Surrogate-model predictions

Q: What does ML-estimated HSE06 give for the I_O-C_i pair in monoclinic HfO2 (remark: shallow levels aren't counted)?
A: The charge transition level (-1/-2) below the conduction band minimum is 0.67 eV.

Task: estimate the ML-HSE06 result for the Be interstitial and C occupying one N site on neighbouring sites in wurtzite AlN (P63mc) (remark: shallow levels aren't counted).
Answer: charge transition level (+2/+1) below the conduction band minimum 5.56 eV

Task: estimate the estimated HSE06 result for the Zr_Sc-Cl_i complex in bixbyite Sc2O3 (remark: shallow levels aren't counted).
Answer: energy of the +1/0 transition below the conduction band bottom 2.16 eV

Task: estimate the estimated HSE06 result for Cd on Si's site next to Ga on Si's site in β-Si3N4 (remark: shallow levels aren't counted).
Answer: 0/-1 transition level relative to the CBM (downward) 5.08 eV

Task: estimate the estimated HSE06 hybrid DFT result for a S substitutional on O paired with the vanadium interstitial in monoclinic ZrO2 (remark: shallow levels aren't counted).
Answer: E_CBM - E(3+/2+) 2.83 eV